- amorphous 47.1Y2O3-52.9TiO2 (mol%): ML-r2SCAN+rVV10 (remark: a learned potential made the glass) formation energy -3.70 eV per atom
- hafnium zirconium manganese sulfide (HfZr3Mn16S8) in No. 136, (0 0 1) face: ML-DFT (r2SCAN) WF 4.11 eV
- Au2Ga on CdS(0001): ML-r2SCAN with HSE06 band edges (remark: this method failed a lab check) φ_Bn 0.42 eV
- amorphous 42.9In2O3-32.9HfO2-15.7SnO2-8.6ZnO (mol%): ML-DFT (r2SCAN) (remark: a learned potential made the glass) total dielectric constant (electronic + ionic) 16.9
- Au9ZnAl2 in P-1: ML-DFT (r2SCAN) plasma energy ħω_p 6.38 eV
- Al7Ga7S20 in R32: ML-DFT (r2SCAN) clamped-ion dielectric permittivity ε(∞) 4.92
- Cs2PtI6 in Fm-3m, (100) surface: ML-r2SCAN+rVV10 surface energy per unit area 0.20 J/m²
- CuPd(110) coating on LiF(001) (rock salt structure): ML-r2SCAN+rVV10 with HSE06 band edges φ_Bn 6.39 eV
- Y-Cu-In compound Y3Cu2In4 in No. 12: ML-DFT (r2SCAN) rigidity modulus 44.1 GPa
- lanthanum rhodium telluride (La2RhTe) in No. 11: ML-PBEsol + spin-orbit coupling ρ(300 K) 81 μΩ-cm
- NaCl-type sodium hydride, point defect v_H: ML-r2SCAN with HSE06 band edges (remark: further charges may be stable) (+/0) CTL above the VBM 3.07 eV
- interface between Sc and a-ZrO2: ML-DFT (r2SCAN) (remark: a learned potential made the glass) ideal work of separation with unrelaxed surfaces 5.16 J/m²
- NbS2 contact to ZrSe2 monolayer: ML-r2SCAN+rVV10 work of separation without relaxation 0.27 J/m²
- La4YMn4I5N5 in No. 186: ML-DFT (r2SCAN) formation enthalpy -1.29 eV per atom
- yttrium hafnium chromium nitride (YHfCr2N3) in No. 227: ML-DFT (r2SCAN) rigidity modulus 137 GPa
- beryllium zinc antimonide (Be3Zn3Sb4) in No. 25: ML-DFT (PBEsol) rigidity modulus 29.9 GPa
- beryllium hafnium nitride (BeHfN2) in No. 33, (1 1 0) face: ML-r2SCAN+rVV10 VBM depth below vacuum 4.72 eV
- copper iron scandium oxide (CuFeSc2O6) in No. 117, point defect v_O⁰, in the oxygen-rich limit: ML-r2SCAN+U E_form 1.23 eV
- ScAsS3 (3 1 0) in No. 36: ML-DFT (r2SCAN) VBM depth below vacuum 5.81 eV
- Sb in R-3m, dilute Ru solute: ML-r2SCAN+rVV10 heat of solution with respect to the pure elemental solute 1.32 eV
- Fm-3m Co2MnSi(111) on P63/mmc Ru(10-11): ML-r2SCAN+rVV10 (remark: this method failed a lab check) ideal work of separation (W_sep) 5.23 J/m²
- La4Fe7NiRu2O24 in P-1: ML-r2SCAN+U formation enthalpy -2.10 eV per atom
- a-SiO2/BiO_x/a-HfO2: ML-DFT (r2SCAN) (remark: a learned potential made the glass; this method failed a lab check; the HfO2 is largely crystalline) gate threshold voltage shift -0.719 V
- amorphous 82.4SiO2-17.6Y2O3 (mol%): ML-DFT (r2SCAN) (remark: a learned potential made the glass) formation energy -3.17 eV per atom
- barium manganese nickel sulfide (BaMn6NiS8) in No. 152: ML-r2SCANh ε(0) 12.5
- orthorhombic SrSn(001)/orthorhombic CaF2(100) interface: ML-r2SCAN+rVV10 with HSE06 band edges (remark: this method failed a lab check) φ_Bn 2.25 eV
- Zr4NbSeI4 in No. 10: ML-DFT (r2SCAN) compression modulus 28.2 GPa
- indium zirconium nitride (InZr4N3) in No. 194, (10-10) face: an ML model of the study of adsorption in HSE06 (starting from r2SCAN's structures) NH3 adsorption energy (HSE06) -1.02 eV
- lithium silver gallium oxide (LiAgGa2O4) in No. 164, point defect Mg_Ga: an ML model of the study of a defect (r2SCAN, against HSE06's band edges) (remark: further charges may be stable) E_form (mid-gap Fermi level, growth conditions favoring the defect) 0.13 eV
- nickel boride (Ni5B6) in No. 65, (1 3 1) face: ML-RPBE RPBE E_ad(CH3) 0.39 eV
- Cu3Au(111) coating on TiAl-ended Ti3AlN(111) (antiperovskite structure): ML-r2SCAN+rVV10 (remark: this method failed a lab check) separation work 3.86 J/m²
- YEr9Al2FeNi2S21 in Pna21: ML-hybrid DFT (HSE06) clamped-ion dielectric permittivity ε(∞) 6.36